Surrogate-model predictions

{"compound": "Pm-3m HfIr3(100) on F-43m ZrCoBi(100)", "method": "ML-estimated r2SCAN+rVV10", "remark": "this method failed a lab check: work of separation", "separation work [J/m^2]": 4.03}
{"compound": "R32 Ni3Se2(10-11) on Pm-3m LuMg(100)", "method": "ML-estimated r2SCAN+rVV10", "separation work [J/m^2]": 2.89}
{"compound": "orthorhombic SrCaGe(001) grown on tetragonal AgLaOS(001)", "method": "ML-estimated r2SCAN+rVV10", "separation work [J/m^2]": 2.01}
{"compound": "Ta-terminated tungsten carbide-type TaN(10−12) with an Al(111) overlayer", "method": "ML-estimated r2SCAN+rVV10", "remark": "this method has passed no lab check, and failed one on pairs that react", "ideal work of separation (W_sep) [J/m^2]": 3.34}
{"compound": "Al(111) on YAlO3(001) (orthorhombic perovskite structure)", "method": "ML-estimated r2SCAN+rVV10", "remark": "this method failed a lab check: a work of adhesion's change between two substrates", "ideal work of separation (W_sep) [J/m^2]": 1.27}
{"compound": "CsCl-type ThTe(110) grown on bcc Mo(110)", "method": "ML-estimated r2SCAN+rVV10", "separation work [J/m^2]": 2.99}
{"compound": "fcc Co(110) grown on monoclinic YTaO4(010)", "method": "ML-estimated r2SCAN+rVV10", "remark": "this method failed a lab check: work of separation", "separation work [J/m^2]": 1.22}
{"compound": "trigonal Ho2O2Se(01-11) grown on cubic C(100)", "method": "ML-estimated r2SCAN+rVV10", "separation work [J/m^2]": 1.98}
{"compound": "β-PbF2(110) grown on cubic C(111)", "method": "ML-estimated r2SCAN+rVV10", "separation work [J/m^2]": 0.52}
{"compound": "TaN(10-10) (P-6m2) grown on rhombohedral GeTe(11-20)", "method": "ML-estimated r2SCAN+rVV10", "remark": "this method failed a lab check: work of separation", "separation work [J/m^2]": 0.7}
{"compound": "hexagonal NbAu2(10-10) grown on cubic Nb3Ge(111)", "method": "ML-estimated r2SCAN+rVV10", "separation work [J/m^2]": 4.56}
{"compound": "Ti-terminated PbTiO3(100) with a Ca(111) overlayer", "method": "ML-estimated r2SCAN+rVV10", "remark": "this method failed a lab check: a work of adhesion's change between two substrates", "ideal work of separation (W_sep) [J/m^2]": 2.34}
{"compound": "trigonal HfSe2(0001) grown on rhombohedral MgAl2Se4(0001)", "method": "ML-estimated r2SCAN+rVV10", "separation work [J/m^2]": 0.26}
{"compound": "P6/mmm LaZn5(0001) on I4/mcm W5Si3(101)", "method": "ML-estimated r2SCAN+rVV10", "separation work [J/m^2]": 3.6}
{"compound": "tetragonal Ta3B2(110) grown on cubic K2Se(110)", "method": "ML-estimated r2SCAN+rVV10", "remark": "this method failed a lab check: work of separation", "separation work [J/m^2]": 1.04}
{"compound": "Au(111) on ZnTiO3(0001) (ilmenite structure)", "method": "ML-estimated r2SCAN+rVV10", "remark": "this method failed a lab check: a work of adhesion's change between two substrates", "ideal work of separation (W_sep) [J/m^2]": 0.91}